formula  symmetry  case  functional  remark  result
Mg3Te2Se  Cc  C incorporated on the Se sublattice, optimal growth conditions for forming the defect  ML-r2SCAN+rVV10 with HSE06 band edges  further charges may be stable  formation energy with Fermi level at valence band top (charge -1) 4.52 eV
TlGd(TeO4)2  P-3m1  -  ML-r2SCAN  -  hole mass (along c) 6.4 m_e